Estimates, from a fitted model

Columns: ML-estimated work function [electron volts]; ML-estimated Debye temperature [K]; ML-estimated formation enthalpy [eV atom⁻¹]; ML-estimated volume per atom [Å^3]; ML-estimated highest phonon frequency [cm-1]
TiGa1.96Ni0.04 4.22 408 -0.45 15.8 285
SbTeBr 5.12 148 -0.33 32 189
Zn0.71Sn1.29N2 4.71 438 -0.08 13.6 684
Eu0.15La0.85Ta5.86 3.29 214 0.06 21 216
Na4Ge23 4.08 281 -0.02 22 283
CuYb(AsSe3)2 5.19 183 -0.57 24 264
Zr0.9991Hf0.0309Se2 5.26 219 -1.5 25 253
SmV2CuSe6 (space group P-31c) 5.12 224 -1.0 21 297
BaGa 2.31 184 -0.44 33 139
Ta2GaO4 3.70 386 -2.4 12.5 737
Ba0.71Sr0.29TiO3 4.37 437 -3.4 12.6 663
tetragonal Ir0.79Cr0.21O2 (space group No. 136) 5.90 467 -1.1 10.4 789
Ba3CrO 2.49 155 -1.1 34 227
cubic Nd0.9Ca0.1B6 (space group No. 221) 3.01 698 -0.47 10.0 1235
Cs3KFe2C3N23 4.19 247 0.17 17.1 2355
TlBi0.54Sb0.46Te2 4.75 158 -0.25 33 112